Machine-learning estimates, not calculations

* hexagonal SrAs(10-10) covered by tetragonal Ta2Si(101): surrogate r2SCAN+rVV10 (remark: this method failed a lab check: work of separation) work of separation 2.05 J/m²
* tetragonal NbAs(001) covered by fluorite-type PtIn2(110): surrogate r2SCAN+rVV10 work of separation 3.06 J/m²
* orthorhombic MgGeN2(100) covered by hexagonal Sr(10-11): surrogate r2SCAN+rVV10 (remark: this method failed a lab check: work of separation) work of separation 2.08 J/m²
* tetragonal Ni3P(110) covered by cubic MgPd(111): surrogate r2SCAN+rVV10 work of separation 2.65 J/m²
* cubic AlAs(110) covered by cubic VH2(111): surrogate r2SCAN+rVV10 (remark: this method failed a lab check: work of separation) work of separation 0.91 J/m²
* bcc Cr(100) covered by orthorhombic PtSi(100): surrogate r2SCAN+rVV10 work of separation 3.6 J/m²
* Ti(0001) on C(110) (diamond structure): surrogate r2SCAN+rVV10 (remark: this method failed its lab check) work of separation 6.44 J/m²
* MAX-phase Ti2GaN(0001) covered by C15 YRh2(111): surrogate r2SCAN+rVV10 work of separation 3.8 J/m²
* Pm-3m LaMg(110) on C2/m Ni3Sn4(20-1): surrogate r2SCAN+rVV10 work of separation 2.34 J/m²
* Pm-3n V3Sn(100) on Fm-3m ZrN(100): surrogate r2SCAN+rVV10 work of separation 3.04 J/m²
* orthorhombic LaAsTe(001) covered by hexagonal WN(10-10): surrogate r2SCAN+rVV10 (remark: this method failed a lab check: work of separation) work of separation 0.96 J/m²
* tetragonal Hf2Ge(112) covered by orthorhombic Co2Si(001): surrogate r2SCAN+rVV10 work of separation 3.85 J/m²
* rock-salt LuN(100) covered by cubic TaC(100): surrogate r2SCAN+rVV10 (remark: this method failed a lab check: work of separation) work of separation 1.09 J/m²
* B27-TiB(101) covered by hexagonal NbN(10-11): surrogate r2SCAN+rVV10 work of separation 5.71 J/m²
* cubic GaN(110) covered by orthorhombic Ca2SnO4(010): surrogate r2SCAN+rVV10 work of separation 2.33 J/m²
* Cu(001)–Si-ended Mo3Si(110) interface: surrogate r2SCAN+rVV10 (remark: this method has passed no lab check, and failed one on pairs that react) work of separation 3.42 J/m²